- amorphous Si89Sr11 oxide: ML-r2SCAN meta-GGA (remark: a learned potential made the glass) formation energy -2.96 eV/atom
- Li₃Pt₄As₄ (Pmmm, no. 47): ML-r2SCAN meta-GGA plasma energy 3.95 eV
- RbTmHfSe₂S₂ (P2₁2₁2₁, no. 19): ML-r2SCAN+rVV10 (remark: without LO-TO splitting) maximum zone-center phonon frequency (no LO-TO splitting) 329 cm-1
- Ta₂MoN₅ (P-1, no. 2): ML-r2SCAN meta-GGA plasma energy 1.75 eV